Neural-network predictions (not calculations)

a-Tm0.5Zn0.5O0.91N0.23 in contact with 4H-SiC / ML-r2SCAN with hybrid band edges (remark: a learned potential made the glass; this method failed a lab check; 4f levels left out) / conduction band offset E_c(Tm0.5Zn0.5O0.91N0.23) − E_c(4H-SiC) -0.9 eV
Al4TaCu (P4/mmm, no. 123) / ML-r2SCAN / resistivity ρ at 300 K 18 μΩ cm
LaGaxLu1−xO3 (x = 0.5)/SrxPb1−xZrO3 (x = 0.5) heterojunction on a (001) PbHfO3 substrate / an ML model of a dielectric-dependent hybrid with spin–orbit coupling (remark: this method failed a lab check) / valence band offset E_v(LaGa0.5Lu0.5O3) − E_v(Sr0.5Pb0.5ZrO3) -0.6 eV
amorphous Bi70Y30 oxide / ML-r2SCAN (remark: a learned potential made the glass) / static k value 22
Cd4Sr2B3Cl3 (Cm, no. 8) / ML-HSE06 / predicted bandgap 0.0 eV
InxAl1−xAs (x = 0.25)/InxGa1−xP (x = 0.625) heterojunction on a (001) GaAs substrate / ML-HSE06 with spin–orbit coupling (remark: this method failed a lab check) / valence band offset E_v(In0.25Al0.75As) − E_v(In0.625Ga0.375P) 0.1 eV
Ag3Sb on Si(001) / ML-r2SCAN with HSE06 band edges (remark: this method failed a lab check) / barrier height Φ_Bn 0.6 eV
PdGeAs2 (Pmc21, no. 26), (012) surface / ML-r2SCAN / vacuum work function 4.9 eV
NbTiGe (P4/nmm), (110) surface / ML-r2SCAN / surface formation energy 2.1 J/m^2
Si1−xGex (x = 0.75)/InxGa1−xAs (x = 0.1875) heterojunction on a (001) Si0.5Ge0.5 substrate / ML-HSE06 with spin–orbit coupling (remark: this method failed a lab check) / conduction band offset E_c(In0.1875Ga0.8125As) − E_c(Si0.25Ge0.75) -0.2 eV
AgBSe2 (C2/m), at 300 K / ML-r2SCAN / lattice thermal conductivity without isotope scattering 0.7 W m-1 K-1
BiSiBO5 (P31, no. 144) / ML-r2SCAN, quasi-harmonic to first order / direction-averaged linear expansion coefficient α_L(300 K) computed with the r2SCAN functional 6 ppm/°C
NiNb8 (Fmmm, no. 69) / ML-r2SCAN / predicted bandgap 0.0 eV
monolayer WSSe (S side down) on a HfSiS electrode / ML-r2SCAN+rVV10 with HSE06 band edges (remark: this method failed a lab check) / barrier height Φ_Bn 0.8 eV
Mg2Sr3Ge4 (C2/m, no. 12), Mg and Ge on each other's sites, charge: 0 / ML-r2SCAN / total energy change on exchanging the positions of two nearby atoms 1.6 eV
TiAt2 (Cmcm, no. 63), at 300 K / ML-r2SCAN+rVV10 / lattice thermal conductivity without isotope scattering 2.4 W m-1 K-1